Machine-learning estimates, not calculations

L10 MnPt(001) deposited on orthorhombic LaAsTe(001) was studied in estimated r²SCAN+rVV10 (remark: this method failed a lab check: work of separation), where its work of separation per unit area equals 2 J/m^2.
Within estimated r²SCAN+rVV10, trigonal Mg$_{4}$Ta$_{2}$O$_{9}$(0001) deposited on hexagonal AlN(10$\bar{1}$0) is found to have a work of separation per unit area of 2 J/m^2.